Machine-learning estimates, not calculations

| compound | theory | remark | work of separation [J/m²] |
|---|---|---|---|
| Fm-3m CoSi2(110) on Fd-3m NdPt2(100) | ML-predicted r2SCAN+rVV10 | - | 3.38 |
| cubic V<sub>3</sub>Ge(100)/cubic Ir(111) interface | ML-predicted r2SCAN+rVV10 | - | 5.34 |
| P4/mmm TaRu(111) on Cmcm TiSi2(021) | ML-predicted r2SCAN+rVV10 | - | 4.28 |
| tetragonal Ni<sub>3</sub>P(100)/orthorhombic BaPd(010) interface | ML-predicted r2SCAN+rVV10 | - | 2 |
| tetragonal W<sub>5</sub>Si<sub>3</sub>(110)/wurtzite CuI(11-20) interface | ML-predicted r2SCAN+rVV10 | this method failed a lab check: work of separation | 1.43 |
| Sr(001) on Co-ended CoSi(111) (FeSi structure) | ML-predicted r2SCAN+rVV10 | this method has passed no lab check, and failed one on pairs that react | 1.95 |
| α-Ta(100)/cubic antiperovskite K<sub>3</sub>AuO(100) interface | ML-predicted r2SCAN+rVV10 | this method failed a lab check: work of separation | 1.03 |
| tetragonal Cu<sub>2</sub>ZnSiTe<sub>4</sub>(001)/cubic GaSb(100) interface | ML-predicted r2SCAN+rVV10 | - | 1.28 |
| interface between Ag(111) and LiGaO<sub>2</sub>(010) (β-NaFeO2 type) | ML-predicted r2SCAN+rVV10 | this method failed a lab check: a work of adhesion's change between two substrates | 0.86 |
| cubic LuPd(100)/cubic PtSn<sub>2</sub>(110) interface | ML-predicted r2SCAN+rVV10 | - | 2.59 |
| P-3m1 Ta2C(10-10) on P63/mcm Hf5Si3(0001) | ML-predicted r2SCAN+rVV10 | - | 4.95 |
| monoclinic GdNbO<sub>4</sub>(110)/trigonal ZrS<sub>2</sub>(0001) interface | ML-predicted r2SCAN+rVV10 | - | 0.45 |
| I4/m Ti5Se4(110) on Pnma Sr2Si(100) | ML-predicted r2SCAN+rVV10 | this method failed a lab check: work of separation | 0.87 |
| orthorhombic ScGe(010)/orthorhombic Sb<sub>2</sub>Se<sub>3</sub>(100) interface | ML-predicted r2SCAN+rVV10 | this method failed a lab check: work of separation | 1.03 |
| Fm-3m TiC(100) on Fm-3m Co(111) | ML-predicted r2SCAN+rVV10 | - | 3.33 |
| C2/m Nb2Se(001) on R-3m LiPb(11-20) | ML-predicted r2SCAN+rVV10 | - | 0.84 |